ML estimates for known or invented materials

[ML-r²SCAN] Nb6Zn2Al (space group Immm): plasma frequency = 2.9 eV
[ML-r²SCAN+rVV10] Ni3CdZn4 (space group I-42m), (001) surface plane: surface energy = 1.4 J/m2
[ML-r²SCAN with HSE06 band edges] CaMgGe2O6 (space group C2/c), Li on Ca's site (remark: further charges may be stable): transition level above valence band (0/-1) = 1.5 eV
[ML-r²SCAN with HSE06 band edges] MgB4O7 (space group Ama2), interstitial Mg (remark: further charges may be stable): transition level above valence band (+1/0) = 7.2 eV